{"compound": "hexagonal Rb2RuO3", "space_group": "P63/m", "method": "ML-r2SCAN", "hole density of states mass [m_e]": 33}
{"compound": "K2Ca2O3", "space_group": "I213", "method": "ML-r2SCAN", "hole density of states mass [m_e]": 12}
{"compound": "triclinic Cd11H12I2N2OSe", "space_group": "P-1", "method": "ML-r2SCAN+rVV10", "hole density of states mass [m_e]": 3.1}
{"compound": "Pa6VSbCl20", "space_group": "I4mm", "method": "ML-r2SCAN+rVV10", "hole density of states mass [m_e]": 10}